Wherever a method is named below, the value is a machine-learned estimate of what it would give, not a calculation or measurement. Some random noise has been added.

The surrogate HSE06 result for the binding energy of Re occupying one Si site immediately neighbouring the In-on-Ge substitution in SiGe, ordered as zinc blende (the real alloy is random) (remark: all defects neutral) is about 0.0 eV.
Turning to a pair of adjacent defects in SiGe, ordered as zinc blende (the real alloy is random) comprising interstitial Mn and one Sr atom in place of a host Si atom, the surrogate HSE06 defect-pair binding energy (all species neutral, positive for attraction) amounts to 1.88 eV.
The table lists the surrogate HSE06 binding energy (separated minus paired, all defects neutral) for one Se atom in place of a host Ge atom and a single Hf interstitial on neighbouring sites in SiGe, ordered as zinc blende (the real alloy is random) as 1.27 eV.
Surrogate HSE06 | the nearest-neighbour configuration of a single Zr interstitial and Ag at a site normally held by Ge in germanium | binding energy (separated minus paired, all defects neutral) | 2.2 eV
In surrogate HSE06, the pair binding energy (energy of the isolated neutral defects minus that of the neutral pair) associated with silicon containing an extra Li atom between lattice sites and the Pt_Si substitutional defect as nearest neighbours is 1.8 eV.
The table lists the surrogate HSE06 pairing energy (isolated neutral defects minus neutral pair, positive if bound) for SiGe, ordered as zinc blende (the real alloy is random) with Pd on the Si sublattice sitting right next to Sb at a site normally held by Ge as 1.97 eV.
The surrogate HSE06 data give the interstitial detachment energy (cost of moving the added interstitial far from the cluster, all species neutral) for one Ag atom in an interstitial position added to the vacancy-dopant cluster Sn3V in silicon as 2.41 eV.
At the surrogate HSE06 level, the attachment energy (one extra neutral interstitial joining a neutral cluster, positive if bound) for silicon containing the Cl_i defect attached to a dopant-vacancy complex of composition In4V is 3.7 eV.
In the surrogate HSE06 description of the W interstitial and La occupying one Ge site in adjacent positions in the Ge lattice, the binding energy (energy released when two neutral defects form a neutral pair) is 2.3 eV.
Our surrogate HSE06 estimate of the binding energy (cost of moving the two defects far apart, all species neutral) for a complex of one vanadium atom in an interstitial position and one Au atom in an interstitial position at nearest-neighbour separation in SiGe, ordered as zinc blende (the real alloy is random) is about 1.3 eV.
Checked the surrogate HSE06 neutral complex binding energy for the nearest-neighbour configuration of a single Co atom replacing Ge and a single Zr interstitial in SiGe (F-43m) and got 2.37 eV.
Note that the surrogate HSE06 pairwise binding energy for Re substituting for Si with a single La atom replacing Si as its nearest neighbour in SiGe, ordered as zinc blende (the real alloy is random) (remark: all defects neutral) is 1.1 eV.
